# Properties predicted by machine learning for materials that may not exist (not calculations)

Crystal & Symmetry & System & Theory & Remark & Result \\
\hline
tetragonal Ag$_{5}$Sc$_{3}$ & P4/mmm, tetragonal & (104) facet & ML-r2SCAN meta-GGA & - & γ$_{surf}$ 1.3 J/m^2 \\
Fm-3m LiF(100) on I-42d CuBS2(101) & - & - & ML-r2SCAN+rVV10 with HSE06 band edges & - & barrier height for holes going from the film to the substrate -4.8 eV \\
tetragonal As$_{2}$Ge$_{3}$La$_{5}$Pd$_{5}$ & P4/nmm, tetragonal & (112) facet & ML-r2SCAN meta-GGA & - & work function 3.4 eV \\
triclinic As$_{4}$Ba$_{2}$Ca$_{7}$O$_{23}$WZn & P$\bar{1}$, triclinic & - & ML-HSE06 hybrid DFT & - & high-frequency relative permittivity 3.4 \\
Pb (111)/Li$_{3}$PO$_{4}$ (010) stack & - & - & ML-r2SCAN+rVV10 with HSE06 band edges & - & n-type SBH 4.4 eV \\
monoclinic GaN$_{2}$OP & P2$_{1}$, monoclinic & at 300 K & ML-r2SCAN+U & - & k$_{L}$ (no isotope scattering) 30 W/m·K \\
tetragonal Be$_{3}$LiNaO$_{4}$ & P$\bar{4}$2m, tetragonal & - & ML-r2SCAN meta-GGA & - & effective hole mass 2.2 m_0 \\
Nb (100) (Im$\bar{3}$m)/La$_{3}$TaO$_{7}$ (001) (Cmcm) & - & - & ML-r2SCAN+rVV10 with HSE06 band edges & this method failed a lab check & n-type SBH 1.0 eV \\
MoNi gate on HfO$_{2}$ & - & - & ML-r2SCAN meta-GGA & a learned potential made the glass; this method failed a lab check & effective work function 4.1 eV \\
monoclinic Pt$_{2}$Rh$_{3}$V$_{4}$ & C2/m, monoclinic & - & ML-r2SCAN meta-GGA & - & enthalpy of formation -0.5 eV per atom \\
rhombohedral CdSc$_{2}$Se$_{4}$ & R$\bar{3}$m, rhombohedral & (10$\bar{1}$7) facet & ML-r2SCAN+rVV10 & - & ionization potential 5.8 eV \\
orthorhombic AgRbS$_{3}$Zr & Cmcm, orthorhombic & (110) facet & ML-r2SCAN+rVV10 & - & γ$_{surf}$ 0.5 J/m^2 \\